ScGa2 on AlN(000-1) was studied in ML-r2SCAN with HSE06 band edges (remark: this method failed a lab check), where its electron barrier height equals 2.04 eV. Within ML-r2SCAN with HSE06 band edges, a ZrGa2 contact on 4H-SiC(000-1) (remark: this method failed a lab check) is found to have an electron barrier height of 1.55 eV. Within ML-r2SCAN with HSE06 band edges, Y5Si3 on Ge(110) (remark: this method failed a lab check) is found to have an electron barrier height of 0.52 eV. Within ML-r2SCAN with HSE06 band edges, an YGa6 contact on AlN(0001) (remark: this method failed a lab check) is found to have an electron barrier height of 2.20 eV.